Estimated by a model fitted to DFT

1. cubic Ca (100)/cubic Ni3Si (100): surrogate r2SCAN+rVV10 work of separation per unit area 2.64 J m⁻²
2. trigonal HfSe2 (0001)/orthorhombic Ag2GeS3 (010): surrogate r2SCAN+rVV10 work of separation per unit area 0.29 J m⁻²
3. hexagonal TaS2 (0001)/tetragonal AgGaTe2 (110): surrogate r2SCAN+rVV10 (remark: this method failed a lab check: work of separation) work of separation per unit area 0.27 J m⁻²
4. rhombohedral Bi4Se3 (0001)/tetragonal CuAlTe2 (110): surrogate r2SCAN+rVV10 (remark: this method failed a lab check: work of separation) work of separation per unit area 0.28 J m⁻²
5. Fm-3m Ir(110) on I4/mcm W2B(101): surrogate r2SCAN+rVV10 work of separation per unit area 7.32 J m⁻²
6. Mg(0001) on Zr-ended SrZrO3(101) (orthorhombic perovskite structure): surrogate r2SCAN+rVV10 (remark: this method failed a lab check: a work of adhesion's change between two substrates) interface separation energy 0.91 J m⁻²
7. cubic SrMg (100)/cubic CoGa (111): surrogate r2SCAN+rVV10 work of separation per unit area 2.82 J m⁻²
8. Cmcm Y3Ge4(001) on Pm-3m ZrIr3(111): surrogate r2SCAN+rVV10 work of separation per unit area 3.36 J m⁻²
9. cubic Pt (111)/cubic TiIr3 (111): surrogate r2SCAN+rVV10 work of separation per unit area 5.18 J m⁻²
10. Im-3m Ir3Ge7(100) on Fm-3m HoTe(100): surrogate r2SCAN+rVV10 work of separation per unit area 1.63 J m⁻²
11. rhombohedral CaCN2 (01-12)/cubic CuCl (110): surrogate r2SCAN+rVV10 work of separation per unit area 0.91 J m⁻²
12. trigonal AlPO4 (0001)/rhombohedral CaSnO3 (0001): surrogate r2SCAN+rVV10 work of separation per unit area 1.91 J m⁻²